According to ML-r2SCAN+rVV10, monolayer MoSe$_{2}$ on a Zn(10$\bar{1}$0) electrode has a work per unit area to rigidly separate the interface of 0.43 J/m2.
At the ML-r2SCAN+rVV10 level, monolayer GeS on a RuO$_{2}$(110) electrode shows a work per unit area to rigidly separate the interface of 2.06 J/m2.
According to ML-r2SCAN+rVV10, monolayer α-In2Se3 (octahedral In down) on TiN(110) has a work per unit area to rigidly separate the interface of 3.06 J/m2.
At the ML-r2SCAN+rVV10 level, monolayer PbI$_{2}$ on a 1T-TaSe$_{2}$ electrode shows a work per unit area to rigidly separate the interface of 0.21 J/m2.